Surrogate-model predictions

Crystal & Theory & Work of separation [J/m²] \\
\hline
Fm-3m YH2(111) on Fm-3m NiSi2(111) & ML-estimated r2SCAN+rVV10 & 2.68 \\
film of NiS(10-11) [R3m] on MoO$_2$(10-1) [P2$_1$/c] & ML-estimated r2SCAN+rVV10 & 1.46 \\